Estimates, from a fitted model

# ML-estimated Debye temperature [K]; ML-estimated formation enthalpy [eV/atom]
Sm0.9Ho0.1 [P63/mmc], 163 -0.06
Zr₂Ni₀.₃₇Fe₀.₆₃, 239 -0.25
NaBi₂, 123 -0.24
ZnHoGa, 331 -0.60
CdCo6Si6, 545 -0.40
Re₃Ge₆.₈₄Al₀.₁₆, 423 -0.05
BeRh [Pm-3m], 535 -0.59
OOs₂ [#194], 322 -0.19
Sr₂Ag₅SbP₂, 195 -0.48
Bi₂IrSr, 159 -0.48
Na0.98Fe0.51Co0.49O2 [R-3m], 567 -1.7
BiPdSe₀.₉₂S₀.₀₈, 184 -0.39
Pr₂SiS₅, 300 -1.9
Y₀.₃Co₀.₇, 296 -0.22
BaHf2As2, 246 -1.1
Rh₀.₆₅Ru₀.₃₅ [#225], 505 0.01
PrFe₂C₂, 448 -0.27
Ce₃Cu₄Si₄, 333 -0.62
Gd₄Fe₂AlGe₄, 297 -0.72
ZrPd₂Sb, 202 -0.9
EuNiSb, 225 -0.8
Mo₀.₆₄Hf₀.₃₆, 330 -0.08
Zr₂Al₀.₁₇Sn₀.₈₃C, 429 -0.9
Sm₀.₇₅Pr₀.₂₅Cr₀.₉₀₆Ge₃, 295 -0.50
As9Ge4, 249 -0.08
LaNi4.75Pt0.25P3, 400 -0.8
Co₄Be₃Si₃SO₁₂, 596 -2.4
MgRu, 359 -0.02
NbIGe, 206 -0.49
CsMgBi, 158 -0.57
RbAg2Se2, 157 -0.57
SbAu3O6, 265 -0.52